Ca3Al3TaSi2O14 (P321) was studied in ML-r²SCAN (remark: without LO-TO splitting), where its top optical phonon equals 1022 cm⁻¹.
cubic W2Ta (Fd-3m) was studied in ML-r²SCAN (remark: without LO-TO splitting), where its top optical phonon equals 257 cm⁻¹.
hexagonal InBeY3S7 (P6_3) was studied in ML-r²SCAN (remark: without LO-TO splitting), where its top optical phonon equals 522 cm⁻¹.
Within ML-r2SCANh, Ba2YGaTe5 (Cmc21) (remark: without LO-TO splitting) is found to have a top optical phonon of 230 cm⁻¹.
Within ML-r2SCAN+rVV10, monoclinic TcLi2Br6 (P2_1/c) (remark: without LO-TO splitting) is found to have a top optical phonon of 307 cm⁻¹.
Y2MgS4 (Fd-3m) was studied in ML-r²SCAN (remark: without LO-TO splitting), where its top optical phonon equals 344 cm⁻¹.
cubic MoInBaKO6 (F-43m) was studied in ML-r²SCAN (remark: without LO-TO splitting), where its top optical phonon equals 836 cm⁻¹.
rhombohedral Ga4MgSb4Te (R3m) was studied in ML-r2SCAN+rVV10 (remark: without LO-TO splitting), where its top optical phonon equals 293 cm⁻¹.
Within ML-r²SCAN, orthorhombic BaCsP (Pnma) (remark: without LO-TO splitting) is found to have a top optical phonon of 211 cm⁻¹.
Within ML-r²SCAN, orthorhombic ReLa2O5 (Ibam) (remark: without LO-TO splitting) is found to have a top optical phonon of 748 cm⁻¹.
rhombohedral KCeAs12Au5 (R32) was studied in ML-r²SCAN (remark: without LO-TO splitting), where its top optical phonon equals 246 cm⁻¹.
Ba2CoSbS6 (P21) was studied in ML-r2SCAN+U (remark: without LO-TO splitting), where its top optical phonon equals 402 cm⁻¹.
Within ML-r2SCAN+rVV10, orthorhombic Ce4NS3Cl3 (Cmc2_1) (remark: without LO-TO splitting) is found to have a top optical phonon of 504 cm⁻¹.
tetragonal Ni6Mn2La3Na2Ge8 (P4mm) was studied in ML-r²SCAN (remark: without LO-TO splitting), where its top optical phonon equals 265 cm⁻¹.
orthorhombic CuInO3 (Pnma) was studied in ML-r²SCAN (remark: without LO-TO splitting), where its top optical phonon equals 672 cm⁻¹.
hexagonal ScSrAsO (P6_3mc) was studied in ML-r²SCAN (remark: without LO-TO splitting), where its top optical phonon equals 557 cm⁻¹.
Within ML-r²SCAN, rhombohedral BaCO3 (R-3c) (remark: without LO-TO splitting) is found to have a top optical phonon of 1453 cm⁻¹.
cubic NiMnAs (Fd-3m) was studied in ML-r²SCAN (remark: without LO-TO splitting), where its top optical phonon equals 257 cm⁻¹.
trigonal Ge3Te2Se (P-3m1) was studied in ML-r2SCAN+rVV10 (remark: without LO-TO splitting), where its top optical phonon equals 177 cm⁻¹.
Within ML-r2SCAN+rVV10, PaBr4 (Aem2) (remark: without LO-TO splitting) is found to have a top optical phonon of 208 cm⁻¹.
SrIn2SnO6 (R-3) was studied in ML-r²SCAN (remark: without LO-TO splitting), where its top optical phonon equals 590 cm⁻¹.
tetragonal CdCl2 (I-42d) was studied in ML-r2SCAN+rVV10 (remark: without LO-TO splitting), where its top optical phonon equals 267 cm⁻¹.
Within ML-r²SCAN, Zn3GeO (Imma) (remark: without LO-TO splitting) is found to have a top optical phonon of 434 cm⁻¹.
Within ML-HSE, tetragonal NiZnS2 (P4/m) (remark: without LO-TO splitting) is found to have a top optical phonon of 387 cm⁻¹.